Surrogate-model predictions

Task: estimate the estimated r2SCAN+rVV10 result for Co(0001) on HfO2(100) (polar orthorhombic hafnia structure) (remark: this method failed a lab check: a work of adhesion's change between two substrates).
Answer: interfacial cleavage energy 1.44 J m-2

Task: estimate the estimated r2SCAN+rVV10 result for rhombohedral nickel(II) sulfide (11-20) covered by hexagonal aluminum diboride (10-12).
Answer: work of separation (WoS) 1.92 J m-2

Q: What does estimated r2SCAN+rVV10 give for body-centered tetragonal indium(110) covered by cubic niobium monoxide (100)?
A: The work of separation (WoS) is 2.32 J m-2.

Q: What does estimated r2SCAN+rVV10 give for Fm-3m YH2(111) on I4/mcm Ni2B(211)?
A: The work of separation (WoS) is 2.62 J m-2.

Task: estimate the estimated r2SCAN+rVV10 result for Pm-3n V3Si(110) on Fd-3m LuRh2(111).
Answer: work of separation (WoS) 5.09 J m-2

Task: estimate the estimated r2SCAN+rVV10 result for I-4 Ti3Ge(101) on Pnma Ni2Ge(001).
Answer: work of separation (WoS) 4.16 J m-2

Q: What does estimated r2SCAN+rVV10 give for orthorhombic ruthenium diarsenide (001) covered by orthorhombic platinum silicide (100) (remark: this method failed a lab check: work of separation)?
A: The work of separation (WoS) is 2.72 J m-2.

Task: estimate the estimated r2SCAN+rVV10 result for tetragonal zinc tin phosphide (101) covered by cubic SrTl(110) (remark: this method failed a lab check: work of separation).
Answer: work of separation (WoS) 1.36 J m-2

Q: What does estimated r2SCAN+rVV10 give for cubic rubidium iodide (110) covered by sillenite Bi12GeO20(110)?
A: The work of separation (WoS) is 0.54 J m-2.

Task: estimate the estimated r2SCAN+rVV10 result for C2/m Hf2Te(001) on I4/mcm Ir3Si(001).
Answer: work of separation (WoS) 2.92 J m-2

Q: What does estimated r2SCAN+rVV10 give for cubic strontium titanate (110) covered by hexagonal manganese arsenide (10-10) (remark: this method failed a lab check: work of separation)?
A: The work of separation (WoS) is 1.22 J m-2.

Q: What does estimated r2SCAN+rVV10 give for Pm-3m Ba3SnO(100) on Pnma ZrGe(110)?
A: The work of separation (WoS) is 1.63 J m-2.